The following values are all machine-learning estimates of the named functional's results, rather than calculations or measurements. Some random noise has been added.

The ML-predicted HSE06 data give the capture energy (drop in energy on adding one neutral interstitial to the neutral cluster) for a vacancy with two Se on neighbouring lattice sites in silicon with the Fe_i defect attached as about 2.10 eV.
System: substitutional C at the Ge(111) face beneath a layer of Ir2Si (remark: an idealized interface); functional: ML-predicted r2SCAN; interfacial segregation energy: about -0.5 eV.
In the ML-predicted r2SCAN+rVV10 description of TaSi2(11-21) (C40 structure) coated with Ag(001), with 9.6e14 atoms/cm² of H at the boundary (remark: this method has passed no lab check, and failed one on pairs that react), the work of separation is about 1.2 J/m².
Based on ML-predicted HSE06, the neutral-pair binding energy for interstitial Nb immediately neighbouring Al substituting for Si in SiGe is estimated at 1.4 eV.
Evaluating the segregation energy (best interface site versus semiconductor bulk, negative values favour pile-up) for one Zn atom in place of a host Si atom at the interface of Si(111) with an overlayer of Zn (remark: an idealized interface) with ML-predicted r2SCAN gives -1.04 eV.
Applied to the N vacancy in AlN after capturing a single Cl interstitial, ML-predicted HSE06 gives the neutral-pair binding energy as 9.9 eV.
According to ML-predicted r2SCAN, the dopant segregation energy (best interface site relative to the semiconductor interior, negative if the interface is preferred) for N on the Si sublattice in the interfacial region of Ru/SiGe(110) (remark: an idealized interface) equals -2.1 eV.
Based on ML-predicted HSE06, the pairwise binding energy for SiGe with the Cu-on-Ge substitution sitting right next to Sb at a site normally held by Ge (remark: all defects neutral) is estimated at 1.15 eV.
Turning to Zn occupying one Si site at the interface of ErAu on Si(111) (remark: an idealized interface), the ML-predicted r2SCAN minimum segregation energy (interface minus semiconductor interior, at the most favourable site) amounts to -1.9 eV.
We consider an interface between amorphous SiO2 and Ge(001) containing an extra Pd atom between lattice sites (remark: an idealized interface; a learned potential made the glass), for which the ML-predicted r2SCAN segregation energy (energy change on moving the dopant from inside the semiconductor to its most stable interface site) is about -0.5 eV.
For a system consisting of a vacant site bordered by one Sb in substitutional positions in germanium after capturing one Ni atom in an interstitial position, the ML-predicted HSE06 interstitial trapping energy (energy before capture minus energy after, neutral charge states throughout) is about 3.1 eV.
Checked the ML-predicted HSE06 neutral-interstitial binding energy for an extra Ti atom between lattice sites added to a cluster of one Al substituted next to a vacancy in Ge and got 2.0 eV.
Within the ML-predicted r2SCAN+rVV10 approximation, the film-substrate work of separation (including relaxation, with the impurity remaining on the surface where it is more stable) for Rh(111)/KBr(001) (rock salt structure) with N impurities at 4.1e14 cm⁻² between film and substrate (remark: this method failed a lab check: a work of adhesion's change between two substrates) takes the value 0.51 J/m².
Estimated pair dissociation energy (energy needed to split the neutral pair into isolated neutral defects) for the H interstitial and the Ba-on-Ga substitution in adjacent positions in the wurtzite GaN lattice (ML-predicted HSE06): 3.4 eV.
